Estimated by a model fitted to DFT

| compound | symmetry | system | functional | remark | result |
|---|---|---|---|---|---|
| bixbyite Y2O3 | - | Si–vacancy pair moving on the O sublattice, q = 0 | ML-DFT-r2SCAN | - | migration barrier 2.43 eV |
| monoclinic ZrO2 | P21/c | P on Zr's site next to a vacancy of Zr | ML-DFT-HSE06 | - | binding energy (positive if they attract) (between neutral defects) 3.53 eV |
| HfZrO4 | Pc | C on O's site next to Sr on Hf's site, an ordered alloy | ML-predicted DFT-HSE06 | - | binding energy (positive if they attract) (Fermi level at mid-gap) 2.05 eV |
| alpha-CaF2 | - | pair made of a Cd dopant on a Ca site and an O dopant on a F site (Cd_Ca–O_F) | ML-estimated DFT-HSE06 | - | binding energy (positive if they attract) (between neutral defects) 0.44 eV |
| tetragonal GeO2 | - | germanium divacancy (V_Ge–V_Ge) | estimated DFT-HSE06 | - | binding energy (positive if they attract) (v_Ge(-2) + v_Ge(-2) → v_Ge–v_Ge(-4)) 0.8 eV |
| fcc Ag | - | interstitial F diffusion | estimated DFT-r2SCAN | - | migration barrier 0.43 eV |
| zinc-blende ZnS | F-43m | Ag on Zn's site next to Sc on Zn's site | ML-estimated DFT-HSE06 | - | binding energy (positive if they attract) (between neutral defects) 3.08 eV |
| monoclinic HfO2 | P21/c | Sn on Hf's site next to interstitial Na | ML-DFT-HSE06 | shallow levels aren't counted | transition level above valence band (+1/-1) 4.26 eV |
| diamond cubic Si | Fd-3m | Au on Si's site next to Sn on Si's site | surrogate DFT-HSE06 | shallow levels aren't counted | transition level above valence band (0/-1) 0.67 eV |
| hexagonal La2O3 | P-3m1 | F on O's site next to Sc on La's site | ML-DFT-HSE06 | shallow levels aren't counted | transition level above valence band (0/-1) 5.05 eV |
| beta-Ga2O3 | C2/m | pair made of an As dopant on a Ga site and interstitial Mn (As_Ga–Mn_i) | surrogate DFT-HSE06 | - | binding energy (positive if they attract) (As_Ga(+2) + Mn_i(+2) → As_Ga–Mn_i(+4)) -1.3 eV |
| zinc blende ZnSe | - | interstitial Sb diffusion, q = -1 | surrogate DFT-r2SCAN | - | migration barrier 0.71 eV |
| zinc blende AlAs | - | interstitial vanadium diffusion, q = +3 | surrogate DFT-r2SCAN | - | migration barrier 1.53 eV |
| zinc blende SiC | - | pair made of an As dopant on a C site and a S dopant on a C site (As_C–S_C) | ML-predicted DFT-HSE06 | - | binding energy (positive if they attract) (As_C(+1) + S_C(+2) → As_C–S_C(+3)) -0.94 eV |
| beta-Si3N4 | P63/m | pair made of a C dopant on a Si site and an Y dopant on a Si site (C_Si–Y_Si) | estimated DFT-HSE06 | shallow levels aren't counted | transition level above valence band (0/-1) 1.41 eV |
| SnO2 | P42/mnm | Br migration by the interstitial mechanism, rutile, charge +1 | ML-estimated DFT-HSE06 | - | migration barrier 0.56 eV |